Approximate values from a learned model (not calculations)

Ba2MnF7 (barium manganese fluoride) (Immm), (110)-oriented surface, from the bulk band edges
functional: ML-r²SCAN+U
E_vac − E_VBM: 6.10 eV

KNaAgSeBr (P-1)
functional: ML-r²SCAN+rVV10
formation energy: -1.16 eV/atom

Cu3NbSe3S (R3m)
functional: ML-r2SCAN
remark: without LO-TO splitting
highest-frequency Γ mode without LO–TO splitting: 412 cm⁻¹

InTe2 (P21/c), In vacancy, in the growth that favours it most
functional: ML-r²SCAN+rVV10 with HSE06 band edges
remark: further charges may be stable
defect formation energy at mid-gap: 0.59 eV

KNpH2Cl8 (P-1)
functional: ML-r²SCAN+rVV10
effective mass of a hole (m*h): 17.5 m0

Zn4BeSe5 (zinc beryllium selenide) (I-4)
functional: ML-TASK
predicted electronic band gap: 3.39 eV

C13H9BrO3 (P-1)
functional: ML-r²SCAN+rVV10
conduction-band effective mass: 6.9 m0

Pb2IClF2 (P4mm)
functional: ML-r²SCAN+rVV10
formation energy: -1.88 eV/atom

Mo2Tc2C3 (P-6m2), (20-21) surface
functional: ML-r2SCAN
surface formation energy: 3.45 J m-2

Cu4Os3PtO16 (P-1)
functional: ML-r²SCAN+U+rVV10
K0: 115 GPa

Zn2MgTe2S (Cmc2_1), (010)-oriented surface
functional: ML-r²SCAN+rVV10
E_vac − E_VBM: 5.88 eV

InIr2S4 (indium iridium sulfide) (Cm)
functional: ML-r2SCAN
predicted electronic band gap: 0.00 eV

HfTe2/SnO monolayer contact
functional: ML-r²SCAN+rVV10 with HSE06 band edges
remark: this method failed a lab check
n-type barrier height: 2.63 eV

Ba3Gd2IrO9 (barium gadolinium iridium oxide) (P-3m1)
functional: ML-r²SCAN+U+rVV10
formation energy: -2.82 eV/atom

Y3Ru8B6 (yttrium ruthenium boride) (Fmmm), Y/B site exchange, charge: 0
functional: ML-r2SCAN
close anti-site pair energy: 4.12 eV

LiBeScF6 (lithium beryllium scandium fluoride) (P-31c), (2-1-14)-oriented surface
functional: ML-r2SCAN
surface formation energy: 0.57 J m-2

Fe-Ru-Pd compound Fe3Ru3Pd2 (Pmm2), (010)-oriented surface
functional: ML-BEEF-vdW, on RPBE's structures
BEEF-vdW hydrogen adsorption energy E_ads: -0.29 eV

Y-Ir-Cu compound Y2Ir3Cu (R-3m)
functional: ML-r2SCAN
plasma frequency: 3.53 eV

CaNi2(AsO4)2 (R-3)
functional: ML-r²SCAN+U
shear modulus: 41.7 GPa

NdN(100) on SrMg2As2(10-11)
functional: ML-r²SCAN+rVV10 with HSE06 band edges
remark: 4f levels left out
valence band offset (NdN relative to SrMg2As2): -0.15 eV

glassy La-doped TeO2 (12 cation % La)
functional: ML-r²SCAN+rVV10
remark: a learned potential made the glass
E_form: -1.40 eV/atom

HfNb4MoS6 (hafnium niobium molybdenum sulfide) (P-62m), (10-10)-oriented surface
functional: ML-r²SCAN+rVV10
electron work function: 4.14 eV

Hg2ZnO2(TeO4) (P-1)
functional: ML-r2SCAN
static k value: 11.6

CoSb2S6 (C2/m)
functional: ML-r²SCAN+U
K0: 31.5 GPa

Mg-Ag-In compound Mg4AgIn7 (C2/m), (310)-oriented surface
functional: an ML model of the study of adsorption in HSE06+D4 (starting from r²SCAN's structures)
NH3 adsorption energy (HSE06+D4): -0.85 eV

Cr-Rh compound Cr2Rh (Cmcm), (151)-oriented surface
functional: ML-r2SCAN
electron work function: 4.32 eV

Ta3Sn on CdSe(0001)
functional: ML-r2SCAN
interface energy: 0.51 J m-2

PdAs2 contact on c-BN(001)
functional: ML-r2SCAN
interface energy: 4.96 J m-2

Rb6OCl4 (R-3c)
functional: ML-HSE06
formation energy: -1.76 eV/atom

Gd3Ga (Pm-3m)
functional: ML-r2SCAN
plasma frequency: 2.77 eV

GaSb/In0.5Al0.5As0.6875Sb0.3125 interface on InP(001)
functional: ML-HSE06+SOC
remark: this method failed a lab check
conduction band offset (In0.5Al0.5As0.6875Sb0.3125 relative to GaSb): -0.28 eV

K2CaMnVWF11 (C2), at 300 K
functional: ML-r²SCAN+U
lattice contribution to thermal conductivity in the isotopically pure limit: 1.00 W/(m K)